Properties predicted by machine learning for materials that may not exist:

orthorhombic CaZn₂S₃ (Fdd2)
functional: ML-r²SCAN
K0: 58 GPa

FePd(101) (P4/mmm) on Ga₂AsP(001) (P4̄m2) [zincblende (100)], lattice match 2
functional: ML-r2SCAN+rVV10
remark: this method failed a lab check
work of separation W_sep: 2.07 J/m2

rhombohedral Ta₄MoSb₄ (R3c)
functional: ML-GGA-PBEsol
bulk resistivity at room temperature: 85 uOhm cm

orthorhombic Ba₃Se₄ (Fdd2)
functional: ML-r²SCAN
high-frequency dielectric constant ε∞ (r2SCAN): 5.68